Estimates for ideal, clean interfaces

{"compound": "Ni3Se2(10-11)/BaO(100)", "method": "estimated r2SCAN+rVV10", "remark": "this method failed a lab check: work of separation", "ideal work of separation (W_sep) [J/m2]": 0.5}